Approximate values: calculated results with some random noise added.

Result for the phosphorus–vacancy complex (P$_{\mathrm{Te}}$–Vac$_{\mathrm{Zn}}$) in cubic TeZn (No. 216) (remark: the host may rearrange around P_Te–v_Zn(+1); P_Te–v_Zn can rearrange into a lower defect), approximate HSE06 level, charge-state transition level (1+/1−) referenced to the VBM: about 0.15 eV.
For the Ge/Si(111) heterojunction with Te on an interfacial Ge or Si site (1.95×10¹⁴ per cm²), the E(Si site, 6th atomic layer of Si) − E(main interface site) expected from approximate r2SCAN is 0.01 eV.
The approximate HSE06 value of the band offset shift (Si$_{0.75}$Ge$_{0.25}$ − Si) for Sn in place of Ge or Si at the interface of Si0.75Ge0.25 on Si(110) (1.19×10¹⁴ per cm²) (remark: the alloy is an ordered stand-in) is about 0.0 eV.
Using approximate r2SCAN, we find that the grain boundary segregation energy for the lowest-energy site for a solid solution of calcium in nickel at a temperature of 550 K is about -1.9 eV.
In this work, the VBO (film relative to the substrate) for cubic CaSe(100) covered by hexagonal SrAs(10-10) at the approximate r2SCAN+rVV10 with HSE06 band edges level is 1.24 eV.
